A fitted model's guesses (not first-principles results).

Compound	Symmetry	Theory	Result
C11H10N2O5S	P-1	ML-r2SCAN + SOC	r2SCAN gap with the coupling 2.63 eV
La3Zn3IrZr2	P-62m	ML-r2SCAN	states at Fermi level with spin-orbit coupling 0.90 per eV per atom